# Approximate values from a learned model

[ML-r2SCAN+rVV10 with HSE06 band edges] TaBO4(110) grown on ZnTe(110): valence offset (film less substrate) = -3.94 eV